Output of a DFT surrogate for materials that may not exist (not calculations):

Crystal, Space group, Case, Functional, Remark, Result
junction between SrSnO3 and KTaxNb1−xO3 (x = 0.5) (substrate: NdYO3(001)), -, -, an ML model of a dielectric-dependent hybrid+SOC, this method failed a lab check, conduction-band offset (KTa0.5Nb0.5O3 minus SrSnO3) -0.29 eV
film of Na on GaSb(001), -, -, ML-DFT (r2SCAN), -, interface energy -1.26 J/m²
Te42Sb27Ge20Se11 glass, -, -, ML-r2SCAN+rVV10, a learned potential made the glass, volumetric mass density 5.62 g/cm^3
amorphous Ti63Na37 oxide, -, -, ML-r2SCAN+rVV10, a learned potential made the glass, formation energy -3.05 eV atom⁻¹
hexagonal CaIn2P2(0001)/antifluorite Na2O(110) heterointerface, -, -, ML-r2SCAN+rVV10 with HSE06 band edges, -, valence-band offset (CaIn2P2 minus Na2O) 2.86 eV
GaN/La0.6Tm0.4O1.7 interface, -, -, ML-r2SCAN with hybrid band edges, a learned potential made the glass; this method failed a lab check; 4f levels left out, conduction-edge offset (La0.6Tm0.4O1.7 relative to GaN) 1.71 eV
SbIr2, Pnma, -, ML-DFT (r2SCAN), -, plasma frequency ω_p 2.95 eV
CaRu4Sn6, "I-42m, #121", "Ru/Sn site exchange, charge: 0", ML-DFT (r2SCAN), -, antisite pair formation energy (nearby sites) 2.34 eV
MgFe3Al8O16, "P-4m2, #115", -, "ML-r2SCAN+U, with HSE06's ε∞", -, total (electronic + ionic) dielectric constant 9.7
Ir2S3O12, "Cmm2, #35", (1 1 0) surface, an ML model of the study of adsorption in HSE06 (starting from r2SCAN's structures), -, DFT-HSE06 adsorption energy of atomic hydrogen -1.26 eV
Y2Zn17, R-3m, -, ML-DFT (r2SCAN), -, plasma frequency ω_p 4.43 eV
Ru alloyed with Ca (T = 650 K), -, -, ML-DFT (r2SCAN), -, free energy of solute segregation to grain boundaries -1.15 eV
Zn(0001) on BeAl2O4(101), -, -, ML-r2SCAN+rVV10 with HSE06 band edges, -, E_c − E_F at the interface 4.16 eV
amorphous Sb67Sr33 oxide, -, -, ML-r2SCAN+rVV10, a learned potential made the glass, volumetric mass density 5.29 g/cm^3
Ag2HgSiS4, "I-42m, #121", Va(Ag), ML-r2SCAN with HSE06 band edges, further charges may be stable, (0/-1) CTL above the VBM 0.07 eV
Cu2V3Ca2O12, P21/c, -, ML-hybrid DFT (HSE06), without LO-TO splitting, ω_max(Γ) 994 cm-1